Estimated by a model fitted to DFT

According to estimated DFT-HSE06, Ca on Al's site next to Hf on Al's site in α-Al2O3 in R-3c has a binding energy E_b (neutral pair from neutral constituents, isolated defects minus complex) of 6.5 eV.
At the surrogate DFT-HSE06 level, phosphorus replacing carbon adjacent to nitrogen replacing silicon in 4H-CSi shows a binding energy E_b ((N_Si–P_C)⁺ from N_Si⁰ + P_C⁺, isolated defects minus complex) of 1.3 eV.